To the reader: each result here is what a machine-learned model estimates the named functional would give, not a calculation or measurement. Some random noise has been added.

Estimated HSE06 neutral-state binding energy for the Ni interstitial immediately neighbouring N at an interstitial site in Ge: 1.72 eV.
The estimated HSE06 functional places the defect-pair binding energy (all species neutral, positive for attraction) for the O-on-Si substitution with Fe at a site normally held by Ge as its nearest neighbour in SiGe (F-43m) at 2.4 eV.
The value we adopt for the estimated HSE06 pair stabilization energy (energy saved by combining two neutral defects into a neutral complex) of an interstitial Mn atom and substitutional Ga on the Ge site side by side in SiGe, ordered as zinc blende (the real alloy is random) is about 1.4 eV.
Estimated HSE06 predicts the neutral complex binding energy for the nearest-neighbour configuration of Ru at an interstitial site and Ca substituting for Ge in Ge (Fd-3m) to be 2.33 eV.
The predicted pair stabilization energy (energy saved by combining two neutral defects into a neutral complex) for a defect pair in SiGe with W occupying one Si site next to an extra F atom between lattice sites, using estimated HSE06, is 1.6 eV.
Estimated HSE06 predicts the defect binding energy (pair and separate parts all uncharged, positive means bound) for interstitial Pt as a nearest neighbour of substitutional vanadium on the Si site in silicon to be 1.36 eV.
With exchange and correlation described by estimated HSE06, the stepwise interstitial binding energy for a single W interstitial attached to a vacancy decorated with three B on adjacent substitutional sites in Ge (Fd-3m) (remark: all defects neutral) is about 5.0 eV.
Here the binding energy (cost of moving the two defects far apart, all species neutral) for the nearest-neighbour configuration of the Cu_Si substitutional defect and a single Pt atom replacing Si in Si (Fd-3m) is given by estimated HSE06 as 0.6 eV.
